Properties predicted by machine learning for known or invented materials (not simulated directly).

1. Be2B4C5 in I-4m2: ML-r2SCAN E_form 0.03 eV/atom
2. SiC in P6_3mc, C_Si–Si_C double antisite, charge: 0: ML-r2SCAN total energy change on exchanging the positions of two nearby atoms 6.22 eV
3. Ti2Cr3FeCoO10 in C222_1: ML-r2SCAN+U m_h 16.9 m₀
4. AlP/AlAs1−xPx (x = 0.5) interface, coherently strained to (001)-oriented GaAs: ML-HSE06+SOC (remark: this method failed a lab check) conduction band offset E_c(AlAs0.5P0.5) − E_c(AlP) 0.20 eV
5. CuHgSBr in Pmma, (011) surface, from the bulk band edges: ML-HSE06 ionization potential (IP) 6.05 eV
6. GdPdTaO6 in P312: ML-HSE06 electronic contribution to the dielectric constant 5.15
7. Cu3VS4(110) [P-43m] on an As2Se3(010) [P2_1/c] substrate: ML-r2SCAN+rVV10 with HSE06 band edges valence band offset E_v(Cu3VS4) − E_v(As2Se3) 0.61 eV
8. Cs3YSc2O6 in C2/m, (001) surface: ML-r2SCAN ionization potential (IP) 1.60 eV
9. amorphous SnMgZnAlOx (Sn:Mg:Zn:Al = 44:30:16:10): ML-r2SCAN (remark: a learned potential made the glass) static dielectric constant ε_0 13.0
10. Au4PtSi in P4/mcc: ML-r2SCAN E_form -0.07 eV/atom
11. Mn2Sc2S5 in P2/m: ML-DD-RSH-CAM with spin-orbit coupling predicted band gap 2.28 eV
12. amorphous Hf-Al-O-N (cation ratio Hf:Al = 56:44, N/(N+O) = 0.44): ML-r2SCAN+rVV10 (remark: a learned potential made the glass) per-atom formation energy -2.60 eV/atom
13. amorphous W53Lu36Hf11 oxide: ML-r2SCAN (remark: a learned potential made the glass) static dielectric constant ε_0 11.7
14. CoMoTe4 in P6_3/mmc: ML-r2SCAN resistivity ρ at 300 K 145 μΩ cm
15. CuP4S4I in Cmce: ML-r2SCAN+rVV10 m_h 2.19 m₀
16. Cu(001)/LaScO3(100) interface: ML-r2SCAN+rVV10 with HSE06 band edges n-type Schottky barrier height 2.28 eV
17. ScMg6Ag in P-6m2, (20-23) surface: ML-RPBE E_ads(H) from RPBE -0.48 eV
18. amorphous W-B-O-N (cation ratio W:B = 58:42, N/(N+O) = 0.5): ML-r2SCAN+rVV10 (remark: a learned potential made the glass) per-atom formation energy -1.48 eV/atom
19. Ba3InAsP2 in Cmce, substitutional B impurity at the Ba site: an ML model of the study of a defect (r2SCAN, against HSE06's band edges) (remark: further charges may be stable) mid-gap defect formation energy in the most favourable chemical-potential limit 2.90 eV
20. Co2V4O13 in P2_1/c, paired Co-on-V and V-on-Co antisites, charge: 0: ML-r2SCAN+U total energy change on exchanging the positions of two nearby atoms 1.75 eV
21. C2H8Br8O6 in P-1: ML-r2SCAN+rVV10 E_form -0.55 eV/atom
22. AgVO2 in P6_3/mmc: ML-HSE06 predicted band gap 1.33 eV
23. amorphous TaTiBaGeOx (Ta:Ti:Ba:Ge = 57:20:17:6): ML-r2SCAN+rVV10 (remark: a learned potential made the glass) material density 6.52 g/cm³
24. La6Ta3Al2Ni10Ir12 in R-3m: ML-r2SCAN B_0 178 GPa
25. Rh2TiGa in P4/mmm, (103) surface: ML-r2SCAN surface energy σ 1.83 J m-2
26. Cs2LiAl2BrF6 in C2/m: ML-r2SCAN B_0 26.7 GPa
27. MgPt9Al2 in P4/mmm, (112) surface: ML-r2SCAN work function Φ 5.04 eV
28. CaTiO3 in P6_3/mmc: ML-r2SCAN electronic dielectric permittivity ε_el (r2SCAN meta-GGA) 5.05
29. In0.5Al0.5As0.625P0.375/Zn0.6875Cd0.3125S0.125Se0.625Te0.25 interface, coherently strained to (001)-oriented InP: ML-HSE06+SOC (remark: this method failed a lab check) valence band offset E_v(In0.5Al0.5As0.625P0.375) − E_v(Zn0.6875Cd0.3125S0.125Se0.625Te0.25) 0.18 eV
30. monolayer GaSe on MoSi2(110): ML-r2SCAN+rVV10 with HSE06 band edges (remark: this method failed a lab check) n-type Schottky barrier height 0.62 eV
31. Li4TiS4 in I-42m, substitutional Zr impurity at the Ti site: ML-HSE06 (remark: further charges may be stable) transition level ε(0/−) measured from the VBM 3.80 eV
32. TaLuO4/4H-SiC: ML-r2SCAN with hybrid band edges (remark: a learned potential made the glass; this method failed a lab check) conduction band offset E_c(TaLuO4) − E_c(4H-SiC) 0.37 eV